Estimated by a model fitted to DFT

Q: What does ML-r2SCAN+rVV10 give for a film of monoclinic YTaO₄(010) on tetragonal HfO₂(100)?
A: The interfacial work of separation is 1.78 J/m2.

Task: estimate the ML-r2SCAN+rVV10 result for a film of tetragonal Nb₅Te₄(100) on orthorhombic Sc₂Te₃(001) (remark: this method failed a lab check: work of separation).
Answer: interfacial work of separation 0.26 J/m2

Q: What does ML-r2SCAN+rVV10 give for Hf(0001)/KBr(110) (rock salt structure) (remark: this method failed a lab check: a work of adhesion's change between two substrates)?
A: The interfacial work of separation is 0.73 J/m2.

Task: estimate the ML-r2SCAN+rVV10 result for a film of rock-salt SrPo(100) on cubic HfO₂(110).
Answer: interfacial work of separation 0.74 J/m2

Q: What does ML-r2SCAN+rVV10 give for a film of CaCu5-type YCo₅(112̄1) on tetragonal Nb₄N₅(100)?
A: The interfacial work of separation is 2.72 J/m2.

Task: estimate the ML-r2SCAN+rVV10 result for a film of cubic HfRu(110) on tetragonal WSi₂(001).
Answer: interfacial work of separation 4.36 J/m2

Task: estimate the ML-r2SCAN+rVV10 result for a film of monoclinic Sr₂Ru₃O₁₀(101̄) on tetragonal AlGaAs₂(001) [zincblende (100)] (remark: this method failed a lab check: work of separation).
Answer: interfacial work of separation 1.92 J/m2

Q: What does ML-r2SCAN+rVV10 give for a film of hexagonal NiSb(0001) on α-Ta(100)?
A: The interfacial work of separation is 4.98 J/m2.

Q: What does ML-r2SCAN+rVV10 give for a film of bcc Na(110) on orthorhombic Fe₃Al₂Si₄(010)?
A: The interfacial work of separation is 1.44 J/m2.

Task: estimate the ML-r2SCAN+rVV10 result for a film of rhombohedral Ni₃Se₂(101̄1) on hexagonal MoC(101̄1).
Answer: interfacial work of separation 2.31 J/m2

Q: What does ML-r2SCAN+rVV10 give for a film of orthorhombic LaInO₃(110) on cubic ZnSe(110)?
A: The interfacial work of separation is 0.69 J/m2.

Q: What does ML-r2SCAN+rVV10 give for a film of TaN(101̄0) (P6̄2m) on hexagonal TaB₂(101̄1)?
A: The interfacial work of separation is 3.06 J/m2.

Task: estimate the ML-r2SCAN+rVV10 result for a film of L12 HfIr₃(110) on hexagonal Nb₂GaC(0001).
Answer: interfacial work of separation 6.28 J/m2

Q: What does ML-r2SCAN+rVV10 give for a film of cubic Nb₃Ge(111) on trigonal CaCd₂P₂(0001) (remark: this method failed a lab check: work of separation)?
A: The interfacial work of separation is 2.65 J/m2.

Q: What does ML-r2SCAN+rVV10 give for a film of hexagonal NiAs(101̄0) on hexagonal Dy(0001)?
A: The interfacial work of separation is 3.23 J/m2.

Q: What does ML-r2SCAN+rVV10 give for I4/mmm Gd2BiO2(103) on Ibam Ti6Ge5(011)?
A: The interfacial work of separation is 2.26 J/m2.

Task: estimate the ML-r2SCAN+rVV10 result for a film of hexagonal Pt₂Ge(101̄0) on hexagonal NiSb(0001).
Answer: interfacial work of separation 3.49 J/m2

Q: What does ML-r2SCAN+rVV10 give for a film of cubic CoSi(110) on monoclinic Cu₂GeS₃(010) (remark: this method failed a lab check: work of separation)?
A: The interfacial work of separation is 1.36 J/m2.

Q: What does ML-r2SCAN+rVV10 give for Pmmn Cu3Al(001) on Pm-3m ScAl3(100)?
A: The interfacial work of separation is 2.77 J/m2.

Task: estimate the ML-r2SCAN+rVV10 result for a film of rock-salt TbAs(100) on tetragonal Cs₂HgO₂(001) (remark: this method failed a lab check: work of separation).
Answer: interfacial work of separation 0.37 J/m2

Q: What does ML-r2SCAN+rVV10 give for a film of cubic SrF₂(111) on rock-salt MgO(100)?
A: The interfacial work of separation is 0.44 J/m2.

Task: estimate the ML-r2SCAN+rVV10 result for P63/mmc Ru(10-11) on Pnma GeS(100) (remark: this method failed a lab check: work of separation).
Answer: interfacial work of separation 2.55 J/m2

Q: What does ML-r2SCAN+rVV10 give for a film of A15 Nb₃Te(110) on rhombohedral B₆P(101̄1) (remark: this method failed a lab check: work of separation)?
A: The interfacial work of separation is 5.66 J/m2.

Q: What does ML-r2SCAN+rVV10 give for a film of B2 ErMg(100) on rhombohedral Ti₂O₃(0001)?
A: The interfacial work of separation is 2.81 J/m2.